Formula  Symmetry  Functional  Formation enthalpy with spin-orbit coupling [eV per atom]
CsTl3Tc2Cl12  Cmc21  ML-r²SCAN+rVV10  -1.19
Co4IrPt4  C2/m  ML-DFT (r2SCAN)  -0.05
SrCoSn7Te11Pb2  Amm2  ML-r²SCAN+rVV10  -0.34
MgCu2-type Pt2Sr  -  ML-DFT (r2SCAN)  -0.87
IrO6TaZn  P4_2nm, no. 102  ML-DFT (r2SCAN)  -1.89
NiSiY  I4_1md, no. 109  ML-DFT (r2SCAN)  -0.86
Cr3MoSe8  Pm, no. 6  ML-r²SCAN+rVV10  -0.60
Y6NiSe2  P-62m  ML-r²SCAN+rVV10  -0.94
AgCoIr6  P4/mmm, no. 123  ML-DFT (r2SCAN)  0.16
Au2NiIr  I-4m2  ML-DFT (r2SCAN)  0.15
Br2Cl4HfRb2  I4/mmm, no. 139  ML-r²SCAN+rVV10  -2.19
MgO4Sb2  C2/m, no. 12  ML-r²SCAN+rVV10  -1.90